Machine-learned estimates follow: all values approximate what the named method would give, and none is a calculation or measurement. Some random noise has been added.

When Bi on the Si sublattice next to the Mn_i defect in silicon is treated with estimated HSE06, the association energy (energy released on pairing, with all species neutral) is 0.5 eV.
For reference, the estimated r2SCAN+rVV10 relaxed work of separation (cost per unit area of detaching the film, with the impurity on the more favourable face) for a layer of W(110) on a substrate of NbN(110) (rock salt structure) with Cl impurities at 4.9e14 cm⁻² sandwiched between them (remark: this method has passed no lab check, and failed one on pairs that react) is about 0.81 J/m2.
The estimated HSE06 functional places the pair stabilization energy (energy saved by combining two neutral defects into a neutral complex) for a complex of an extra Al atom between lattice sites and one Na atom in place of a host W atom at nearest-neighbour separation in bulk 2H-WS2 at 3.3 eV.
System: an interstitial H atom at the interface of Si(001) with an overlayer of NbAl3 (remark: an idealized interface); functional: estimated r2SCAN; dopant segregation energy: -0.8 eV.
The short answer is that the estimated r2SCAN+rVV10 impurity-modified work of separation for the Tl(0001)/FeSi-type CoSi(001) boundary decorated with 10.4 atoms of N per square nanometre (remark: this method has passed no lab check, and failed one on pairs that react) is about 1.3 J/m².
Checked the estimated HSE06 defect-pair binding energy for an interstitial Fe atom paired with Fe at a site normally held by Si at nearest-neighbour distance in SiGe (remark: all defects neutral) and got about 1.89 eV.
This section concerns the V4As3/Si(111) heterointerface hosting a single Ag interstitial (remark: an idealized interface), whose dopant segregation energy (positive if the dopant prefers the semiconductor interior to every interface site) in estimated r2SCAN is -0.95 eV.
